Output of a DFT surrogate (not first-principles results)

With ML-r²SCAN, quasi-harmonic to first order, we obtain for Cr2O3 (R-3c) a r2SCAN-calculated average linear thermal expansivity at room temperature of 5.1 ×10⁻⁶ K⁻¹. Calculations on Cu4Ga intermetallic (I4/m) with ML-r²SCAN, quasi-harmonic to first order yield a r2SCAN-calculated average linear thermal expansivity at room temperature of 16.5 ×10⁻⁶ K⁻¹. Calculations on the molybdenum cobalt carbide MoCoC2 (P4/nmm) with ML-r²SCAN, quasi-harmonic to first order yield a r2SCAN-calculated average linear thermal expansivity at room temperature of 6.8 ×10⁻⁶ K⁻¹. With ML-r²SCAN, quasi-harmonic to first order, we obtain for the niobium nickel germanide Nb4NiGe (I422) a r2SCAN-calculated average linear thermal expansivity at room temperature of 7.1 ×10⁻⁶ K⁻¹. Calculations on the lanthanum magnesium scandium nitride La6Mg5Sc4N10 (I4/mmm) with ML-r2SCAN yield a direction-averaged coefficient of linear thermal expansion (CLTE) at room temperature of 9.0 ×10⁻⁶ K⁻¹. With ML-r²SCAN, quasi-harmonic to first order, we obtain for W2Re2Ga3 intermetallic (I4/mmm) a r2SCAN-calculated average linear thermal expansivity at room temperature of 7.8 ×10⁻⁶ K⁻¹. With ML-r²SCAN+rVV10, quasi-harmonic to first order, we obtain for SeN (R-3m) a r2SCAN-calculated average linear thermal expansivity at room temperature of 27.1 ×10⁻⁶ K⁻¹. Calculations on the aluminum titanium selenide AlTi4Se8 (C2) with ML-r²SCAN, quasi-harmonic to first order yield a r2SCAN-calculated average linear thermal expansivity at room temperature of 10.9 ×10⁻⁶ K⁻¹. Calculations on LiScU2O4Cl8 (C2/m) with ML-r2SCAN yield a direction-averaged coefficient of linear thermal expansion (CLTE) at room temperature of 24.1 ×10⁻⁶ K⁻¹. Calculations on Zn4Sn3RuP16O48 (P1) with ML-r²SCAN, quasi-harmonic to first order yield a r2SCAN-calculated average linear thermal expansivity at room temperature of 8.4 ×10⁻⁶ K⁻¹. With ML-r2SCAN, we obtain for Ba2Nb5CrN9O2 (P-3) a direction-averaged coefficient of linear thermal expansion (CLTE) at room temperature of 7.4 ×10⁻⁶ K⁻¹. With ML-r²SCAN, quasi-harmonic to first order, we obtain for LaYIn4 intermetallic (Amm2) a r2SCAN-calculated average linear thermal expansivity at room temperature of 15.0 ×10⁻⁶ K⁻¹.